Estimates, from a fitted model

# ML-estimated band gap [eV]; ML-estimated bulk modulus B [gigapascals]
Cs3Pd2Br9 1.56, 11.8
RbAlSe3 2.28, 16.6
Hg2BiP3Cl2 1.45, 35.6
Rb2In2Te5 1.49, 16.3
BiInSe2Te (R3m, no. 160) 0.55, 37.6
NdZnNO 2.52, 139
B3W(ClO2)3 3.32, 19.0
Ca5Nb4O15 4.06, 135